Surrogate-model predictions for materials that may not exist (not simulated directly):

| crystal | space group | theory | result |
|---|---|---|---|
| monoclinic LiSnO(PO4) | #15 | ML-r²SCAN | CBM effective mass 0.50 m₀ |
| (310)-oriented cubic LaIr4Sb12 surface | #204 | ML-r²SCAN | vacuum work function 4.43 eV |